crystal & space group & method & estimated VBM–CBM gap [eV] \\
\hline
Na$_3$RhBi$_2$ & Fmmm & ML-r2SCAN+rVV10 & 0.00 \\